Estimated by a model fitted to DFT

sapphire (Al2O3), complex of I in place of one O atom and Sn on the Al site by ML-predicted HSE06 (remark: shallow levels aren't counted) -> (0/-2) level measured from the valence band maximum 7.51 eV
hexagonal La2O3, Al on La's site next to Sn on La's site by surrogate HSE06 (remark: shallow levels aren't counted) -> energy of the +2/+1 transition above the valence band top 0.6 eV
diamond cubic Si in Fd-3m, Al substituting for Si paired with a Ga atom occupying a Si site by surrogate HSE06 (remark: shallow levels aren't counted) -> transition level above valence band (0/-1) 0.41 eV
4H-SiC, first-neighbour pair formed by Si substituting for C and an interstitial Co atom by ML-estimated HSE06 (remark: shallow levels aren't counted) -> E(+2/+1) − E_VBM 0.96 eV
monoclinic HfO2, Re on Hf's site next to W on Hf's site by surrogate HSE06 (remark: shallow levels aren't counted) -> transition level above valence band (-2/-3) 5.29 eV
zinc-blende GaAs in F-43m, complex of Be replacing a Ga atom and K replacing a Ga atom by ML-HSE06 (remark: shallow levels aren't counted) -> position of the 0/-1 level above the VBM 0.16 eV
bixbyite In2O3 in Ia-3, Zn on In's site next to interstitial Mn by surrogate HSE06 (remark: shallow levels aren't counted) -> ε(+1/0) above the valence band maximum 2.48 eV
low quartz (SiO2), interstitial vanadium atom adjacent to an interstitial H atom by ML-predicted DFT-HSE06 (remark: shallow levels aren't counted) -> transition level above valence band (+1/0) 4.87 eV
monoclinic Ga2O3, single Mo atom replacing Ga directly beside the Se_O substitutional defect by ML-estimated HSE06 (remark: shallow levels aren't counted) -> +1/0 level, VBM-referenced 3.08 eV
hexagonal GaN, Cr interstitial next to one Cu atom in place of a host Ga atom by ML-HSE06 (remark: shallow levels aren't counted) -> +2/+1 charge-state transition energy above the VBM 0.31 eV
anatase TiO2, complex of F substituting for O and a Re_Ti substitution by ML-estimated HSE06 (remark: shallow levels aren't counted) -> transition level above valence band (+2/+1) 3.41 eV
HfSiO4 in I41/amd, La_Hf-W_Hf complex by surrogate HSE06 (remark: shallow levels aren't counted) -> transition level above valence band (0/-1) 3.95 eV
h-BN in P63/mmc, complex of a single N atom replacing B and Mo at a site normally held by B at nearest-neighbour separation by ML-estimated HSE06 (remark: shallow levels aren't counted) -> E(-1/-2) − E_VBM 5.36 eV